We used a machine-learned model to estimate what the named method would give for every value below; these are not calculations or measurements. Some random noise has been added.

The entry for Al(111)/Li2O(111) with an amount of P equivalent to 3/4 ML between film and substrate (remark: not checked against measurements) records the surrogate DFT-r2SCAN work of adhesion (energy per area to part the interface into relaxed surfaces, leaving the impurity where the energy is lower) as 0.1 J/m².
Surrogate DFT-HSE06 predicts the pair binding energy (neutral defects, energy released on pairing) for a defect pair of an interstitial Cl atom and an interstitial Zr atom (Cl_i–Zr_i) in zinc-blende ZnSe (F-43m) to be 3.1 eV.
Next is Bi occupying one Si site at the interface that Si(001) forms with Y0.8Al0.2O1.5 (remark: an idealized interface; a learned potential made the glass), where surrogate DFT-r2SCAN puts the segregation energy per dopant atom at -0.2 eV.
For reference, the surrogate DFT-r2SCAN relaxed separation energy per unit area for the Pd(001)/Y2O3(110) stack with 7.6 S atoms per square nanometre between the layers (remark: not checked against measurements) is 0.4 J/m².
We consider a vacancy with four Ga on neighbouring lattice sites in germanium after capturing an interstitial Zn atom (remark: all defects neutral), for which the surrogate DFT-HSE06 binding energy of the added interstitial is about 3.3 eV.
For reference, the surrogate DFT-HSE06 binding energy (positive if they attract) (between neutral defects) for Cd_Si–Ba_Si in zircon-type ZrSiO4 is about 0.6 eV.
Surrogate DFT-r2SCAN | the Sc_i defect located at the Si(110)/TiAl2 boundary (remark: an idealized interface) | interface segregation energy (referenced to the dopant inside the semiconductor, negative if the best interface site attracts it) | about -2.72 eV
This section concerns Cr_i-S_Si in zinc-blende SiGe (chemically ordered alloy), whose pairing energy for neutral defects (positive if bound) in surrogate DFT-HSE06 is 0.70 eV.
In the case of the CuAu(101)/4H-type SiC(10-10) junction incorporating 4.0 H atoms per square nanometre (remark: not checked against measurements), the relaxed separation work from surrogate DFT-r2SCAN is 1.1 J/m².
Turning to the Pt(111)/WO3(001) interface after the addition of Cl at an areal density of 6.5 nm^-2 (remark: this method failed a lab check: a work of adhesion's change between two substrates), the surrogate r²SCAN+rVV10 work of separation (relaxed separated slabs minus the joined interface, per unit area, with the impurity on its preferred side) amounts to 0.3 J/m².
Surrogate DFT-HSE06 | a Ni_i-Co_i pair in α-quartz GeO2 | binding energy of the complex for neutral pair from neutral constituents (> 0 is attractive) | 1.4 eV
Property: separation energy per unit area (after relaxation, impurity kept on the side that minimizes the energy); system: an interface holding Cr at a coverage of 1/2 ML between Ir(111) and RuO2(101) (remark: not checked against measurements); surrogate DFT-r2SCAN value: 3.1 J/m².
Modelling the Fe-Pt pair ($\mathrm{Fe_{i}}$–$\mathrm{Pt_{Sn}}$) in rutile SnO$_2$ (No. 136) with surrogate DFT-HSE06, one finds that the binding energy (neutral defects, energy cost of separating the pair) is 2.1 eV.
Surrogate DFT-HSE06 puts the complex binding energy (neutral defects, positive means attraction) for B on Zr's site next to Ta on Zr's site in monoclinic ZrO2 (P21/c) at 4.05 eV.
The predicted E_bind (neutral pair from neutral constituents, positive if bound) for W on Si's site next to interstitial Cl in diamond cubic Si (Fd-3m), using surrogate DFT-HSE06, is 0.68 eV.
In this work, the separation energy per unit area (after relaxation, impurity kept on the side that minimizes the energy) for the Sn(100)-on-TaSi2(10-11) interface carrying Ti at 1 monolayer coverage (remark: this method has passed no lab check, and failed one on pairs that react) at the surrogate r²SCAN+rVV10 level is 3.2 J/m².
For Nb(Ge)–N(Ge) in zinc-blende SiGe (modeled as an ordered alloy), the binding energy (isolated defects minus complex) for neutral pair from neutral constituents expected from surrogate DFT-HSE06 is 1.3 eV.
Surrogate DFT-r2SCAN | the Au interstitial in the interfacial region of Pb/Si(001) (remark: an idealized interface) | energy of segregation (dopant at the optimal interface site minus dopant in the semiconductor) | -2.8 eV
